# Output of a DFT surrogate for real and hypothetical materials (not first-principles results)

EuGd2S4 (I-42d) was studied in ML-r2SCAN, where its hole effective mass mp* equals 17.1 m_0.
Al (001)/Bi2O3 (010) was studied in ML-r2SCAN+rVV10 (remark: this method failed a lab check), where its ideal work of separation (W_sep) equals 1.27 J/m².
Within ML-r2SCAN with hybrid band edges, the amorphous Si0.6Sr0.4O0.97N0.42/InGaSb2 interface (remark: a learned potential made the glass; this method failed a lab check) is found to have a conduction band offset of Si0.6Sr0.4O0.97N0.42 with respect to InGaSb2 of 3.20 eV.
Within ML-r2SCAN with HSE06 band edges, a P-on-Bi antisite defect in Cs3Al11Bi6P12 (P-31m) (remark: further charges may be stable) is found to have a trap level Et − Ev (+1/0) of 0.01 eV.
K2Dy4Cu4Te9 (C2/m) was studied in ML-r2SCAN, where its me* equals 0.48 m_0.
Within ML-r2SCAN+rVV10, tetragonal Sr4As2O (110) with an orthorhombic GaO2H (100) overlayer (remark: this method failed a lab check) is found to have a separation work of 0.63 J/m².
alpha-Co3Sn2 was studied in ML-r2SCAN, where its bulk modulus K equals 125 GPa.
the La0.5Bi0.5LuO3–LaScO3 heterointerface, (001) orientation, at the in-plane lattice constant of LaScO3 was studied in an ML model of a dielectric-dependent hybrid + spin-orbit coupling (remark: this method failed a lab check), where its conduction band offset of LaScO3 with respect to La0.5Bi0.5LuO3 equals 1.34 eV.
Within ML-r2SCAN+rVV10, Hg2Te3(113) (C2/m) is found to have a WF of 4.91 eV.
C14H16ClHfO2 (P21) was studied in ML-r2SCAN+rVV10, where its hole effective mass mp* equals 12.2 m_0.
calcium hydride (P42/mnm) was studied in ML-r2SCAN, where its shear modulus G equals 27.8 GPa.
Within ML-r2SCAN, Ti4OV3 (Pm-3m) is found to have an average linear thermal expansion coefficient at 300 K of 7.8 ppm/K.
Within ML-r2SCAN, YAu2Al4Si (P4/nmm) is found to have a formation energy per atom of -0.61 eV/atom.
Within ML-HSE06, CaPtMoO6 (P312) is found to have a formation energy per atom of -1.74 eV/atom.
ZrAgIn2(100) (P4/mmm) was studied in ML-RPBE, where its WF equals 3.96 eV.
Li3La5Ti6Nb2O26 (P2) was studied in ML-vdW-DF-cx, where its predicted Eg equals 2.42 eV.